Surrogate-model predictions

Calculations on vacancy-mediated F diffusion on the Ti sublattice in rocksalt titanium(IV) carbide in Fm3̄m, no. 225 with surrogate r²SCAN yield a migration barrier of 5.17 eV.
Calculations on vacancy-mediated Ni diffusion on the Zr sublattice in tetragonal zirconium oxide in P4₂/nmc, no. 137 (q=+2) with estimated HSE yield a migration barrier of 3.39 eV.
Calculations on As hopping between interstitial positions in diamond-cubic carbon in Fd3̄m, no. 227 (q=0) with ML-predicted r²SCAN yield a migration barrier of 4.44 eV.
Calculations on Pt hopping between interstitial positions in zincblende zinc(II) sulfide in F4̄3m, no. 216 (q=0) with surrogate r²SCAN yield a migration barrier of 0.8 eV.
With estimated r²SCAN, we obtain for vacancy-mediated Au diffusion on the Si sublattice in 3C-carborundum in F4̄3m, no. 216 (q=-1) a migration barrier of 4.5 eV.
Calculations on Mo hopping between interstitial positions in CdTe (cadmium(II) telluride) (q=+4) with estimated HSE yield a migration barrier of 1.31 eV.
With surrogate r²SCAN, we obtain for Zr hopping between interstitial positions in Si (elemental silicon) (q=0) a migration barrier of 2.21 eV.
With ML-predicted r²SCAN, we obtain for vacancy-mediated Br diffusion on the O sublattice in rutile germanium oxide in P4₂/mnm, no. 136 (q=+1) a migration barrier of 3.55 eV.